Estimated by a model fitted to DFT

| Crystal | Method | Remark | Work of separation [J/m²] |
|---|---|---|---|
| K2S(111) [Fm-3m]/HfO2(100) [P42/nmc] junction | ML-predicted r2SCAN+rVV10 | - | 0.57 |
| LaYO3(001) [Pnma]/Ho2O3(110) [Ia-3] junction | ML-predicted r2SCAN+rVV10 | - | 1.67 |
| Zr3Al3C5(0001) [P63/mmc]/ScAl3(111) [Pm-3m] junction | ML-predicted r2SCAN+rVV10 | - | 2.65 |
| Ti2O(10-10) [P-3m1]/LaPd3(100) [Pm-3m] junction | ML-predicted r2SCAN+rVV10 | - | 4.64 |
| P63/mmc RhTe(10-10) on I-42d CuGaSe2(110) | ML-predicted r2SCAN+rVV10 | this method failed a lab check: work of separation | 0.75 |
| ScBO3(10-11) [R-3c]/CuI(110) [F-43m] junction | ML-predicted r2SCAN+rVV10 | - | 0.26 |
| Ni(111)/VN(001) interface | ML-predicted r2SCAN+rVV10 | this method has passed no lab check, and failed one on pairs that react | 2.84 |
| CuI(10-10) [P63mc]/Al2O3(0001) [R-3c] junction | ML-predicted r2SCAN+rVV10 | - | 0.56 |
| Pm-3m VIr3(110) on Cmc21 Ca3Ti2O7(100) | ML-predicted r2SCAN+rVV10 | this method failed a lab check: work of separation | 1.69 |
| Mg(0001) on CoSi(110) (FeSi structure) | ML-predicted r2SCAN+rVV10 | this method has passed no lab check, and failed one on pairs that react | 2.03 |
| Pd3B(110) [Pnma]/KBr(110) [Fm-3m] junction | ML-predicted r2SCAN+rVV10 | this method failed a lab check: work of separation | 0.61 |
| Cr(110)/TiSi(110) interface | ML-predicted r2SCAN+rVV10 | this method has passed no lab check, and failed one on pairs that react | 3.57 |